However they are worded, all statements below give machine-learned estimates of the named method's results, not calculations or measurements. Some random noise has been added.

We report the ML-hybrid DFT (HSE06) binding energy (neutral defects, > 0 is attractive) for Ni on B's site next to interstitial Mo in cubic BAs (F-43m) as 1.98 eV.
Estimated interfacial work of separation for TiN (001) on Zr-terminated orthorhombic perovskite-structured SrZrO3 (010) with sulfur at 13.4 atoms per nm² where the two meet (remark: not checked against measurements) (ML-DFT (r2SCAN)): 0.05 J m⁻².
Entry for substitutional boron at the interface between Ni3Sn4 and Si (111) (remark: an idealized interface): ML-DFT (r2SCAN) energy of segregation (dopant at the optimal interface site minus dopant in the semiconductor) = -0.5 eV.
The interfacial segregation energy that ML-DFT (r2SCAN) assigns to the indium-on-Si substitution at the interface of Si (001) with an overlayer of a-Al0.6Ti0.4O1.7 (remark: an idealized interface; a learned potential made the glass) is about 0.0 eV.
We report the ML-hybrid DFT (HSE06) total neutral-cluster binding energy for a vacant site bordered by one As and three Se in substitutional positions in diamond-cubic Ge (Fd-3m, cubic) as about 7.9 eV.
Note on aluminum at an interstitial site at the interface that Ge (110) forms with TaAl3 (relaxed from COD 4312726) (remark: an idealized interface): segregation energy (dopant energy at the best interface site minus that inside the semiconductor) with ML-DFT (r2SCAN) is about -1.5 eV.
For the association energy (positive = bound) for neutral defects for the Zn-Sc pair (Znᵢ–Scᵢ) in Si, the ML-hybrid DFT (HSE06) value is about 0.4 eV.
